ML estimates for possibly hypothetical materials (not first-principles results)

[ML-r2SCAN on a learned potential's paths] Nd2Cr8Ga4Co4B (space group I4/mmm, #139), Ga hopping between interstitial positions, path: the easiest: E_mig = 0.67 eV
[ML-hybrid DFT (HSE06)] Cd3ZnTe4 (space group I-42m), N on Te's site (remark: further charges may be stable): (−/0) defect level above the top of the valence band = 0.05 eV
[ML-DFT (r2SCAN)] Ca4SeS3 (310) surface (space group Pm-3m, #221): surface formation energy = 0.67 J m-2
[ML-DFT-PBEsol] Ba4AlGe3 (space group Pmm2, #25): B_0 = 30.7 GPa
[ML-r2SCAN+rVV10 with HSE06 band edges] sodium chloride (100) (Fm-3m) on top of copper gallium sulfide (101) (I-42d): valence band discontinuity ΔE_v (positive if higher in the film) = -2.74 eV
[ML-r2SCAN with HSE06 band edges] CaPb3 on InGaAs2(001) (remark: this method failed a lab check): Schottky barrier height for electrons = -0.33 eV
[ML-hybrid DFT (HSE06)] Li4Co2SnGeS8 (space group P-31m, #162): high-frequency relative permittivity = 6.68
[ML-r2SCAN+U] HfTiMoO6 (space group P42nm): conduction-band effective mass = 4.1 m_e
[ML-DFT (r2SCAN)] langasite-type BNGS (20-21) surface, from the bulk band edges: ionization potential (IP) = 6.67 eV
[ML-DFT (r2SCAN)] V2Cu2NiMoO11 (space group I41/a, #88): shear modulus = 53 GPa
[ML-DFT (r2SCAN)] Co (space group Fm-3m), dilute Hf solute: enthalpy of solution from the pure element = -0.18 eV
[ML-DFT (r2SCAN)] K2MgH5C7N3O9 (space group Cm): ion-clamped dielectric constant (r²SCAN) = 2.46
[ML-DFT (r2SCAN)] TmIn2Ga (space group P4/mmm, #123): B_0 = 68 GPa
[ML-DFT (r2SCAN)] Zr2Ta3Si4 (space group Pnma, #62): shear modulus = 117 GPa
[ML-hybrid DFT (HSE06)] KBaZrTaO6 (space group F-43m, #216): predicted band gap = 4.14 eV
[ML-DFT (r2SCAN)] In5GeOs2 (space group I4/mcm, #140): resistivity ρ at 300 K = 91 μΩ-cm